Approximate values: calculated results with some random noise added.

What does approximate r2SCAN+rVV10 with HSE06 band edges give for the ΔEv (GeBi2Te4 relative to PtO2) of 1L-PtO2/1L-GeBi2Te4 (remark: this method failed a lab check: barrier for holes)? 2.0 eV.
If approximate HSE is used for a zinc-for-indium substitution complexed with an oxygen vacancy in bixbyite indium oxide (Ia-3, no. 206), the resulting binding energy for neutral pair from neutral constituents (energy cost of separating the pair) is about 3.3 eV.
For an aluminum-for-silicon substitution complexed with an oxygen vacancy in alpha-quartz silica, the binding energy for Al_Si¹⁻ + V_O²⁺ → (Al_Si–V_O)¹⁺ (energy cost of separating the pair) expected from approximate r²SCAN is 2.93 eV.
Question: For B on Si's site next to C on Si's site in β-Si3N4 (P63/m), what is the binding energy for B_Si¹⁻ + C_Si⁰ → (B_Si–C_Si)¹⁻ (energy cost of separating the pair) in approximate r²SCAN? Answer: -0.46 eV.
For reference, the approximate r²SCAN strongest segregation energy for ruthenium containing dissolved chromium at 450 kelvin is about 0.2 eV.
The approximate r²SCAN prediction for the ΔEm ([1 0 0] direction) of O_i migration in C54 titanium disilicide is about 0.26 eV.
What does approximate r²SCAN give for the ΔEm ([0 0 1] direction) of S_i migration in α-quartz germanium dioxide (neutral charge state)? about 1.01 eV.
[approximate HSE] The ΔEm ([0 1 0] direction) for vacancy-mediated zinc diffusion on the aluminum sublattice in θ-alumina (4- charge state) (remark: The guest and the vacancy have formal charges of one sign, so they may repel, and be kept together only by the definition) is about 2.0 eV.
Going by approximate r2SCAN with HSE06 band edges, the Schottky barrier to the valence band for 4H-SiC(0001) covered by WIr3 (remark: this method failed its lab check) should be about 1.62 eV.
With exchange and correlation described by approximate r²SCAN, the ΔG_seg at grain boundaries for tantalum containing dissolved rhenium at 700 kelvin is about -0.01 eV.
Estimated ΔEv (Mg3Sb2 relative to PoO2) for trigonal Mg3Sb2(0001) on top of cubic PoO2(111) (approximate r2SCAN+rVV10 with HSE06 band edges): about 2.1 eV.
The approximate HSE value of the substitutional impurity energy in the bulk of the germanium, referenced to the principal interfacial site for GaAs on Ge(110) with Tl incorporated on Ge sites at the interface (1.46×10¹⁴ atoms/cm²) is 0.16 eV.
